Approximate values from a learned model for possibly hypothetical materials.

Task: estimate the ML-r2SCAN+rVV10 shifted to the HSE06 gap result for AgPaSe4Tl2 (space group P2/m).
Answer: real refractive index (589 nm) 3.53